# A fitted model's guesses for possibly hypothetical materials

We ran ML-r2SCAN+U shifted to the HSE06 gap on As2 O5 Ti1 in C2/c, No. 15 and found that its Abbe number is 18.9.
We ran ML-r2SCAN+rVV10 on CsNaBr2 in P4/nmm and found that its distance to the next valence band is 0.000 eV.
When C5 Dy4 F10 La6 in Cm, No. 8 is calculated with ML-DFT-r2SCAN, the vibrational free energy (50 K) is 44.6 meV/atom.
We ran ML-DFT-r2SCAN on Cu3 Sc2 Te1 in R-3m, No. 166 and found that its least unscreened plasma energy over polarisations is 3.36 eV.
When CaTi2S5 in Cmmm is calculated with ML-r2SCAN shifted to the HSE06 gap, the predicted onset above band gap is 0.235 eV.
We ran ML-DFT-r2SCAN on Ge1 Pt1 Te1 in P21, No. 4 and found that its electron mass (along c) is 0.29 m_e.
We ran ML-DFT-r2SCAN on Be5 Co3 Ga1 Mn1 Rh6 in P6/mmm, No. 191 and found that its plasmonic quality −ε1/ε2 at 633 nm is 0.15.
When the (061) face of O3 Ta1 Zn1 in Cmcm, No. 63 is calculated with ML-r2SCAN+U, the predicted gap at face is 0.92 eV.